# Values estimated by a neural network for possibly hypothetical materials (not first-principles results)

BeAg2SiSe4 (space group Pc, No. 7) by ML-DFT-r2SCAN → electron effective mass 0.198 m_e
NaI (space group F-43m, No. 216) by ML-DFT-r2SCAN → bulk modulus 13.1 GPa
a-Zn29Te51Se20 by ML-r²SCAN with HSE06's shift (remark: a learned potential made the glass; this method failed a lab check) → estimated Tauc gap 0.93 eV
Ac12Sc8Si5Se15 (space group R3) by ML-r²SCAN+rVV10 → shear modulus 37.2 GPa
CdHgSe2 (space group P-4m2, No. 115), H_i defect by an ML model of the study of a defect (r²SCAN+rVV10, against HSE06's band edges) (remark: further charges may be stable) → defect's formation energy in mid-gap, under the growth that favours it 0.89 eV
OsHf3La8O20 (space group P-31m, No. 162) by ML-r²SCAN+rVV10 → bulk modulus 148 GPa
amorphous Al50Co26Ta18Cu6 oxide by ML-r²SCAN+rVV10 (remark: a learned potential made the glass) → formation energy -2.79 eV/atom
Au2CaGeS4 (space group I222, No. 23) by ML-r²SCAN+rVV10 → hole mass 0.57 m_e